The following values are all machine-learning estimates of the named functional's results, rather than calculations or measurements. Some random noise has been added.

For the RuAl(110)/rock salt-type VC(110) interface after the addition of 8.3 fluorine atoms per square nanometre (remark: this method has passed no lab check, and failed one on pairs that react), the work of adhesion (energy per area to part the interface into relaxed surfaces, leaving the impurity where the energy is lower) at the ML-predicted r2SCAN+rVV10 level of theory is 2.2 J m⁻².
When Co(0001) on Ga2O3(100) (β-gallia type) with 1/3 ML of nitrogen trapped beneath the film (remark: not checked against measurements) is treated with ML-predicted r²SCAN, the relaxed work of separation (cost per unit area of detaching the film, with the impurity on the more favourable face) is 0.3 J m⁻².
As for the Cu(111)/CrB-type VB(101) junction incorporating 11.8 oxygen atoms per square nanometre (remark: not checked against measurements), the relaxed work of separation (impurity left on the energetically preferred surface) with ML-predicted r²SCAN comes out at 0.6 J m⁻².
ML-predicted r²SCAN work of separation for RuAl(110) in contact with Re-terminated rhenium diboride-type ReB2(0001) across an interface containing 1.1e15 atoms/cm² of magnesium (remark: not checked against measurements): 2.81 J m⁻².
ML-predicted r2SCAN+rVV10 | the Ta(110)-on-HfO2(-111) (baddeleyite type) interface carrying boron at an areal density of 11.5 nm^-2 (remark: this method failed a lab check: a work of adhesion's change between two substrates) | work of separation after relaxation | 0.76 J m⁻²
The ML-predicted r²SCAN data give the interfacial work of separation for the TiAl(101)/Al-terminated 211 MAX-type V2AlC(0001) interface after the addition of fluorine at a coverage of 0.14 ML (remark: not checked against measurements) as 2.0 J m⁻².
The relaxed work of adhesion that ML-predicted r²SCAN assigns to Cr(110) bonded to FeB-type TiB(210) with 1.3e15 atoms/cm² of aluminum in between (remark: not checked against measurements) is 3.4 J m⁻².
The ML-predicted r²SCAN functional places the relaxed work of separation (cost per unit area of detaching the film, with the impurity on the more favourable face) for the Ag(001)/rock salt-type TiN(110) junction incorporating carbon at an areal density of 4.0 nm^-2 (remark: not checked against measurements) at 1.85 J m⁻².
Going by ML-predicted r2SCAN+rVV10, the work of separation after relaxation for the In(101)-on-cubic perovskite-type SrMoO3(110) interface carrying carbon at a dose of 7.2e14 cm^-2 (remark: this method has passed no lab check, and failed one on pairs that react) should be 0.8 J m⁻².
If you need the relaxed work of separation (cost per unit area of detaching the film, with the impurity on the more favourable face) for NiAl(110) on rhenium diboride-type ReB2(10-10) with 4.6e14 atoms/cm² of oxygen where the two meet (remark: not checked against measurements), ML-predicted r²SCAN gives 2.0 J m⁻².
Evaluating the interfacial work of separation (both surfaces relaxed, impurity retained by the one that binds it more strongly) for Cu(111) deposited over 0.21 ML of sulfur on TiO2(110) (rutile type) (remark: not checked against measurements) with ML-predicted r²SCAN gives about 0.3 J m⁻².
The ML-predicted r²SCAN value of the work of separation for TiAl(101)/Ti-terminated 211 MAX-type Ti2SnC(0001) with nitrogen at a coverage of 3/4 ML between film and substrate (remark: not checked against measurements) is 4.2 J m⁻².
